Estimated by a model fitted to DFT

Within surrogate HSE06, a nearest-neighbor pair of a Ni atom at an interstitial site and Mg substituting for Zr in monoclinic ZrO2 is found to have a complex binding energy with E_F at the conduction band's bottom of 0.45 eV.